# Predictions of a model fitted to DFT (not simulated directly)

According to ML-r2SCAN meta-GGA, the (110) surface of Nb5W3 (P4/mmm) has a surface formation energy of 2.72 J/m^2. According to ML-r2SCAN meta-GGA, the (001) surface of Hf4Ag3Au (P4mm) has a surface formation energy of 1.37 J/m^2. According to ML-r2SCAN meta-GGA, the (111) surface of ScOH (Cmcm) has a surface formation energy of 0.86 J/m^2. According to ML-r2SCAN meta-GGA, the (100) surface of Ba₄NiRu₃O₁₂ (Im3̄m) has a surface formation energy of 1.13 J/m^2. At the ML-r2SCAN meta-GGA level, the (100) surface of CaZn2In (Pmma) shows a surface formation energy of 0.86 J/m^2. According to ML-r²SCAN+rVV10, the (0001) surface of BaSc₂O₂N (P3̄m1) has a surface formation energy of 0.82 J/m^2. At the ML-r2SCAN meta-GGA level, the (100) surface of BaZr₁₇Sc₆O₃₆ (P1) shows a surface formation energy of 1.18 J/m^2. At the ML-r2SCAN meta-GGA level, the (100) surface of Pb₁₅AlTe₁₆ (Im3̄m) shows a surface formation energy of 0.19 J/m^2. According to ML-r2SCAN meta-GGA, the (131̄) surface of Ba₃In₂Si₄ (C2/m) has a surface formation energy of 0.62 J/m^2. At the ML-r2SCAN meta-GGA level, the (101̄7) surface of CaThSb₂ (R3̄m) shows a surface formation energy of 0.70 J/m^2. According to ML-r2SCAN meta-GGA, the (110) surface of ordered ZnTe₀.₈₇₅S₀.₁₂₅ (F4̄3m) has a surface formation energy of 0.29 J/m^2. At the ML-r2SCAN meta-GGA level, the (100) surface of Na₄(CaO₄)Te (P2₁3) shows a surface formation energy of 0.49 J/m^2. At the ML-r2SCAN meta-GGA level, the (017) surface of ZrTa₂Be₄ (Immm) shows a surface formation energy of 2.74 J/m^2. At the ML-r2SCAN meta-GGA level, the (101) surface of LaCu (Pnma) shows a surface formation energy of 0.92 J/m^2. At the ML-r2SCAN meta-GGA level, the (001) surface of Pa₃Ru₇P₄ (C2/m) shows a surface formation energy of 1.83 J/m^2. According to ML-r2SCAN meta-GGA, the (101̄) surface of CoGaB₂O₆ (C2/c) has a surface formation energy of 1.15 J/m^2.